Surrogate-model predictions

I4/mmm La2BiO2(101) on R-3m PtCoO2(0001) | estimated r²SCAN+rVV10 | work of separation W_sep 3.27 J m-2
hexagonal Hf2S(0001)/rhombohedral Ni3S2(10-11) | estimated r²SCAN+rVV10 | work of separation W_sep 3.77 J m-2
orthorhombic YGe3(021)/tetragonal La2BiO2(101) | estimated r²SCAN+rVV10 | work of separation W_sep 1.31 J m-2
cubic TiTc(110)/orthorhombic TcP3(100) | estimated r²SCAN+rVV10 (remark: this method failed a lab check: work of separation) | work of separation W_sep 3.73 J m-2
cubic PbS(110)/orthorhombic ZnCl2(010) | estimated r²SCAN+rVV10 | work of separation W_sep 0.65 J m-2
Cmcm Hf3AlN(001) on P42/mnm V8N(110) | estimated r²SCAN+rVV10 | work of separation W_sep 4.1 J m-2
monoclinic Ag2SiS3(001)/orthorhombic Si2CN4(100) | estimated r²SCAN+rVV10 | work of separation W_sep 0.53 J m-2
trigonal SiTe2(01-11)/cubic BaF2(111) | estimated r²SCAN+rVV10 (remark: this method failed a lab check: work of separation) | work of separation W_sep 0.21 J m-2
cubic Na(110)/cubic Ti3InN(100) | estimated r²SCAN+rVV10 | work of separation W_sep 0.98 J m-2
Fm-3m YH2(111) on P-3m1 CaMg2As2(0001) | estimated r²SCAN+rVV10 (remark: this method failed a lab check: work of separation) | work of separation W_sep 0.86 J m-2
orthorhombic V2C(110)/rhombohedral GaF3(01-12) | estimated r²SCAN+rVV10 (remark: this method failed a lab check: work of separation) | work of separation W_sep 2.59 J m-2
monoclinic Ta2Te3(20-1)/orthorhombic Cs2S(100) | estimated r²SCAN+rVV10 (remark: this method failed a lab check: work of separation) | work of separation W_sep 0.38 J m-2
cubic FeNi3(111)/cubic AlSb(111)B | estimated r²SCAN+rVV10 (remark: this method failed a lab check: work of separation) | work of separation W_sep 2.56 J m-2
tetragonal Co2B(211)/hexagonal Nb2AlC(0001) | estimated r²SCAN+rVV10 | work of separation W_sep 5.46 J m-2
tetragonal Ti5Se4(110)/cubic Au(100) | estimated r²SCAN+rVV10 | work of separation W_sep 1.45 J m-2
cubic V3Sn(100)/tetragonal InBi(001) | estimated r²SCAN+rVV10 | work of separation W_sep 2.05 J m-2